# Approximate values from a learned model for known or invented materials

When a stack of two Bi2Te3 monolayers is calculated with ML-r2SCAN+rVV10 (remark: this method failed a lab check), the ideal work of separation is 0.30 J/m2. When a stack of two SnAs2I4 monolayers is calculated with ML-r2SCAN+rVV10 (remark: this method failed a lab check), the ideal work of separation is 0.23 J/m2. We ran ML-r2SCAN+rVV10 on a stack of two TiOS monolayers (remark: this method failed a lab check) and found that its ideal work of separation is 0.32 J/m2. When a stack of two BiONi2 monolayers is calculated with ML-r2SCAN+rVV10 (remark: this method failed a lab check), the ideal work of separation is 0.45 J/m2. When a stack of two Te2AgS4 monolayers is calculated with ML-r2SCAN+rVV10 (remark: this method failed a lab check), the ideal work of separation is 0.40 J/m2. When a stack of two RuZrTe4 monolayers is calculated with ML-r2SCAN+rVV10 (remark: this method failed a lab check), the ideal work of separation is 0.36 J/m2. When a stack of two SnPSe3 monolayers is calculated with ML-r2SCAN+rVV10 (remark: this method failed a lab check), the ideal work of separation is 0.26 J/m2. When a stack of two GeAsSe monolayers is calculated with ML-r2SCAN+rVV10 (remark: this method failed a lab check), the ideal work of separation is 0.27 J/m2. When a stack of two TaTe2 monolayers is calculated with ML-r2SCAN+rVV10 (remark: this method failed a lab check), the ideal work of separation is 0.41 J/m2. When bilayer HfS2 is calculated with ML-r2SCAN+rVV10 (remark: this method failed a lab check), the ideal work of separation is 0.27 J/m2. We ran ML-r2SCAN+rVV10 on a stack of two PdTe monolayers (remark: this method failed a lab check) and found that its ideal work of separation is 0.76 J/m2. When bilayer CuCo3NH4Cl is calculated with ML-r2SCAN+rVV10 (remark: this method failed a lab check), the ideal work of separation is 0.37 J/m2.